# Output of a DFT surrogate for real and hypothetical materials (not first-principles results)

Formula & Symmetry & Method & Predicted slope of Eg versus the natural logarithm of volume [eV] \\
\hline
Zn3Ga2S6 & R3 & ML-r2SCAN meta-GGA & -3.78 \\
monoclinic C13H14ClNO2S2 & P2_1, #4 & ML-r2SCAN meta-GGA & 1.04 \\
K7Sr6BiP6 & P21/c & ML-r²SCAN+rVV10 & -1.86 \\
cubic CsCaF3 & Pm-3m, #221 & ML-r2SCAN meta-GGA & -6.34 \\
orthorhombic KZn2(BO3)Cl2 & Ima2, #46 & ML-r2SCAN meta-GGA & -1.60 \\
monoclinic CaRu2TeO8 & C2/m, #12 & ML-r2SCAN meta-GGA & 0.23 \\
rhombohedral CoFe4O8 & R-3m, #166 & ML-r²SCAN+U & 2.94 \\
monoclinic Mg2MnW2O8 & C2/c, #15 & ML-r²SCAN+U & 3.46 \\
monoclinic Ra2Hf8TiO20 & C2, #5 & ML-r2SCAN meta-GGA & -1.87 \\
monoclinic Rb3Co2F7 & C2, #5 & ML-r²SCAN+U & 0.96 \\
rhombohedral AlV(CO3)2 & R-3, #148 & ML-r²SCAN+U & 1.67 \\
tetragonal LuMn2S6 & P4_2/m, #84 & ML-r²SCAN+rVV10 & 0.45 \\
BaSc2(CO3)4 & P-1 & ML-r2SCAN meta-GGA & -3.17 \\
monoclinic SrMgNiO3 & Pm, #6 & ML-r2SCAN meta-GGA & 1.09 \\
Rb2Mn7ClF15 & P-1 & ML-r2SCAN meta-GGA & -0.76 \\
triclinic C14H26CuO6 & P-1, #2 & ML-r²SCAN+rVV10 & -0.03 \\
monoclinic K3CoF6 & P2_1/c, #14 & ML-r²SCAN+U & -0.03 \\
Na6MgF8 & R-3 & ML-r²SCAN+U & -5.12 \\
triclinic Sn(TaF6)F & P1, #1 & ML-r²SCAN+rVV10 & 2.69 \\
SrSnSe2 & R-3m & ML-r2SCAN meta-GGA & 0.56 \\
MgCa2O3 & Cmc21 & ML-r2SCAN meta-GGA & -4.99 \\
Li6CdCu2Hg3Ge4S16 & P-3 & ML-r2SCAN meta-GGA & -2.67 \\
hexagonal SrGaO2 & P6_3/mmc, #194 & ML-r2SCAN meta-GGA & -1.86 \\
monoclinic Mg3B6O11(OH)2 & P2, #3 & ML-r2SCAN meta-GGA & -6.30 \\
triclinic C18H20CuTi2O4 & P-1, #2 & ML-r²SCAN+rVV10 & -0.09 \\
Rb2TeBr6 & I4/m & ML-r²SCAN+rVV10 & 1.93 \\
Ba2LaGaSe5 & Cmc21 & ML-r²SCAN+rVV10 & 0.75 \\
rhombohedral Ba2MgSnSe5 & R-3, #148 & ML-r²SCAN+rVV10 & -0.22 \\
tetragonal Ge7H5NO5Sr & P-4m2, #115 & ML-r²SCAN+rVV10 & 2.93 \\
monoclinic Zn4In5Ge4N13 & C2, #5 & ML-r2SCAN meta-GGA & -4.21 \\
monoclinic Tl3Ga2Bi3P6Se18S2 & C2, #5 & ML-r2SCAN meta-GGA & 2.07 \\
triclinic PtTi2S6 & P-1, #2 & ML-r²SCAN+rVV10 & 1.44 \\